Compound; Space group; Method; Electron band mass [mₑ]
orthorhombic MgBeSiO₄; Cmcm; ML-r2SCAN, without spin-orbit coupling, over all directions; 0.5